A machine-learned model estimated all of the following values to approximate the stated functional; they are not calculations or measurements. Some random noise has been added.

The table lists the ML-predicted HSE06 pairwise binding energy for the nearest-neighbour pair of a single Pd atom replacing Zr and Ba occupying one Zr site in HfZrO4 (remark: all defects neutral) as 1.1 eV.
Modelling Si substituting for Zn next to a vacant Zn site in ZnS (F-43m) with ML-predicted HSE06, one finds that the binding energy (cost of moving the two defects far apart, all species neutral) is 4.9 eV.
For Nb on the Ti sublattice directly beside vanadium occupying one Ti site in rutile TiO2, ML-predicted HSE06 gives the binding energy (energy released when two neutral defects form a neutral pair) as about 0.6 eV.
The table lists the ML-predicted HSE06 pair dissociation energy (energy needed to split the neutral pair into isolated neutral defects) for a single Mg atom replacing Si paired with the Re-on-Si substitution at nearest-neighbour distance in Si2N2O (Cmc21) as about 2.55 eV.
Applied to substitutional Na on the In site with the Ga monovacancy as its nearest neighbour in In0.5Ga0.5As, with In and Ga in alternate (001) planes (the real alloy is mostly random), ML-predicted HSE06 gives the pair binding energy (neutral charge states, negative if unbound) as 1.03 eV.
The short answer is that the ML-predicted HSE06 neutral-pair binding energy (positive when the pair is more stable than its separate neutral parts) for substitutional H on the Se site with an interstitial Zn atom as its nearest neighbour in bulk 2H-WSe2 is 1.7 eV.
As for a complex of C occupying one O site and the Na_i defect at nearest-neighbour separation in quartz-type GeO2, the binding energy (drop in energy from two distant neutral defects to one neutral pair) with ML-predicted HSE06 comes out at about 2.7 eV.
Within the ML-predicted HSE06 approximation, the neutral-pair binding energy (positive when the pair is more stable than its separate neutral parts) for the 1NN complex of S at an interstitial site with the vanadium interstitial in bulk 2H-WSe2 takes the value about 2.1 eV.
Here the pair binding energy for the 1NN complex of Mg on the La sublattice with Pd occupying one Al site in rhombohedral LaAlO3 (remark: all defects neutral) is given by ML-predicted HSE06 as about 0.9 eV.
The ML-predicted HSE06 prediction for the association energy (energy released on pairing, with all species neutral) of Hf on the Te sublattice adjacent to an adsorbed Ta atom in monolayer MoTe2 is about 0.9 eV.
Modelling the H_Te substitutional defect and a single Te vacancy side by side in ZnTe with ML-predicted HSE06, one finds that the neutral binding energy (referenced to the two isolated neutral defects, positive if pairing is favoured) is about 1.4 eV.
ML-predicted HSE06 neutral-pair binding energy (positive when the pair is more stable than its separate neutral parts) for the nearest-neighbour pair of substitutional H on the O site and interstitial Ti in crystalline InGaZnO4, with Ga and Zn ordered in rows: 0.64 eV.
We report the ML-predicted HSE06 binding energy for substitutional S on the O site next to an interstitial vanadium atom in HfSiO4 (I41/amd) (remark: all defects neutral) as about 0.4 eV.
Next is a complex of substitutional Zn on the W site and an interstitial Hf atom at nearest-neighbour separation in bulk 2H-WSe2, where ML-predicted HSE06 puts the association energy (energy released on pairing, with all species neutral) at about 4.2 eV.
